Estimated by a model fitted to DFT

P6/mmm HfB2(0001) on P6/mmm YB2(10-11) by ML-estimated r2SCAN+rVV10 -> separation work 3.5 J/m^2
cubic GeTe(110) on La2O2Te(103) by ML-estimated r2SCAN+rVV10 -> separation work 0.5 J/m^2
SrPd5(0001) on Ag3Sn(100) by ML-estimated r2SCAN+rVV10 -> separation work 3 J/m^2
SrTl(111) on WC(11-20) by ML-estimated r2SCAN+rVV10 -> separation work 2.5 J/m^2
P4/mmm TiAl(110) on R-3m RbYS2(11-20) by ML-estimated r2SCAN+rVV10 (remark: this method failed a lab check: work of separation) -> separation work 0.9 J/m^2
HfGe2(001) on cubic ZrO2(111) by ML-estimated r2SCAN+rVV10 (remark: this method failed a lab check: work of separation) -> separation work 1.2 J/m^2
Fddd TiSi2(111) on I4/mcm V5Si3(100) by ML-estimated r2SCAN+rVV10 -> separation work 4.3 J/m^2
Ir2Si(001) on RuB2(110) by ML-estimated r2SCAN+rVV10 -> separation work 4.4 J/m^2